ML-r2SCAN meta-GGA predicts that La$_{3}$Si$_{5}$ (Cmcm, orthorhombic) has a shear modulus of elasticity of 45 GPa.

ML-r2SCAN meta-GGA gives Pd$_{2}$BiBa (P-6m2, hexagonal) a shear modulus of elasticity of 21 GPa.

ML-r2SCAN+rVV10 predicts that ZrSiSb (P4/nmm, tetragonal) has a shear modulus of elasticity of 85 GPa.

ML-r2SCAN meta-GGA predicts that CoO$_{7}$Be$_{8}$ (Pm-3m, cubic) has a shear modulus of elasticity of 135 GPa.